Values estimated by a neural network for known or invented materials (not calculations)

At the ML-r²SCAN+rVV10 level, AcH2 (110) on top of ZnSe (110) shows an interface dipole barrier of -2.4 eV.

According to ML-r²SCAN+rVV10, ZrTe (11-20) on top of BaAgSb (10-12) has an interface dipole barrier of 0.5 eV.

According to ML-r²SCAN+rVV10, RbSmO2 (0001) on top of K3AuO (110) has an interface dipole barrier of -0.9 eV.

According to ML-r²SCAN+rVV10, P42/mnm CoF2(100) on R-3m CuGaO2(01-12) has an interface dipole barrier of 0.6 eV.